# Values estimated by a neural network for materials that may not exist (not simulated directly)

With ML-r2SCAN meta-GGA, we obtain for Au2TlSb in Pmc21 an energy of formation of -0.05 eV per atom.